Properties predicted by machine learning (not simulated directly):

We ran ML-HSE06, on the structure from r2SCAN+U on CoMgNi2O6 (space group R3) and found that its electronic permittivity is 7.99.

We ran ML-HSE06 on Mg3O6W (space group R3) and found that its electronic permittivity is 3.72.

When Al2BiDyFe2O9 (space group Pbam) is calculated with ML-HSE06, the electronic permittivity is 4.78.

When Bi3La3Sb2Se6Te6 (space group P-1) is calculated with ML-r²SCAN, the electronic permittivity by r2SCAN is 14.3.

We ran ML-r²SCAN on In2Ce2O7 (space group Pm) and found that its electronic permittivity is 5.60.

When MgP4Si2Zn (space group P2_1) is calculated with ML-r²SCAN, the electronic permittivity by r2SCAN is 8.6.

When Hg2Mg2S2SeTe (space group C2) is calculated with ML-HSE06, on the structure from r2SCAN, the electronic permittivity in HSE06 is 6.02.

We ran ML-HSE06 on BiNb3O16Sb4 (space group C2/c) and found that its electronic permittivity is 5.23.

When Cs3CuO24U4V4 (space group P-43m) is calculated with ML-r²SCAN, the electronic permittivity is 4.12.

We ran ML-r²SCAN on Al2BaGeO8Sr2 (space group Pnma) and found that its electronic permittivity by r2SCAN is 3.07.

We ran ML-HSE06 on Na3O12Si3TaZr (space group Cc) and found that its electronic permittivity is 2.88.

When BaN3NaO9Tl (space group P2_1/m) is calculated with ML-r²SCAN, the electronic permittivity by r2SCAN is 2.86.

We ran ML-r²SCAN on PrSe6WY (space group Pc) and found that its electronic permittivity is 12.0.

When As2In3PSe7Zn4 (space group P-1) is calculated with ML-r2SCAN and r2SCAN+rVV10, the electronic permittivity is 8.3.

We ran ML-r²SCAN on LiO3Te (space group P2_1/m) and found that its electronic permittivity is 3.97.

We ran ML-PBEsol on Sr3MgZn6Cd2O12 (space group R-3) and found that its electronic permittivity is 4.74.